Estimated by a model fitted to DFT

Crystal	Space group	Case	Functional	Result
o-HfO2	Pca21	N atom occupying an O site next to Sc at a Hf site	ML-predicted HSE06	fixed-charge binding energy for N_O(0) + Sc_Hf(-1) → N_O–Sc_Hf(-1) -0.05 eV
BN	F-43m	nearest-neighbor pair of substitutional Zr on the B sublattice and a Na atom occupying a B site	estimated HSE06	binding energy with the Fermi level at mid-gap 1.88 eV